Surrogate-model predictions for real and hypothetical materials (not first-principles results).

Calculations on P63/mmc Hf(0001) on P2/c ZnWO4(110) with ML-r²SCAN+rVV10 (remark: this method failed a lab check) yield an interfacial work of separation of 3.69 J m⁻².
With ML-r2SCAN meta-GGA, we obtain for Ru3Os on top of zirconia (remark: a learned potential made the glass; this method failed a lab check) an eWF of 4.49 eV.
Calculations on Y21Al6SeO10 in P-62c with ML-r2SCAN meta-GGA yield a ρ(300 K) of 120 μΩ·cm.
With an ML model of a dielectric-dependent hybrid + spin-orbit coupling, we obtain for β-Al0.75In0.25GaO3/β-Al1.5In0.5O3 on β-Al1.5In0.5O3(010) (remark: this method failed a lab check) a conduction band step from β-Al0.75In0.25GaO3 to β-Al1.5In0.5O3 of 0.29 eV.